Learned estimates of DFT results for possibly hypothetical materials (not calculations).

Calculations on a-CaO/ML MoS2 with ML-r2SCAN with hybrid band edges (remark: a learned potential made the glass; this method failed a lab check) yield an electron barrier height of 2.9 eV.

With ML-HSE06, we obtain for Bi2CdZnO4BrCl (Pm) an estimated energy band gap of 3.4 eV.